* trigonal Sr₃FeW₂O₉ (P-3m1, #164): ML-r2SCAN+U log moment slope with log volume 0.16
* monoclinic Ti₅Mn₆Be₃WAu₂ (Cm, #8): ML-DFT (r2SCAN) log moment slope with log volume 2.04
* orthorhombic Ba₃FeGe₂O₉ (I2₁2₁2₁, #24): ML-r2SCAN+U log moment slope with log volume 0.21
* cubic Ca₄Ga₂Ir₆O₁₉ (I23, #197): ML-DFT (r2SCAN) log moment slope with log volume 0.35
* Hf8Mn2Zn (C2/m): ML-DFT (r2SCAN) log moment slope with log volume 3.27
* tetragonal W₅Cu₃O (I4/mcm, #140): ML-DFT (r2SCAN) log moment slope with log volume 5.10
* tetragonal V₂FeNiRh₂Al₂ (P-4m2, #115): ML-DFT (r2SCAN) log moment slope with log volume 2.13
* Ir4Pt5Al (P4/mmm): ML-DFT (r2SCAN) log moment slope with log volume 8.06
* cubic Ni₃CrTe₄ (P-43m, #215): ML-DFT (r2SCAN) log moment slope with log volume 1.34
* monoclinic Ba(EuO)₂(HSO₃)₂(SO₃)₂ (P2₁/c, #14): ML-r2SCAN+U log moment slope with log volume 0.07
* tetragonal NbIr₂Ru (P4/mmm, #123): ML-DFT (r2SCAN) log moment slope with log volume 7.54
* orthorhombic AgNi₃ (Imm2, #44): ML-DFT (r2SCAN) log moment slope with log volume 0.80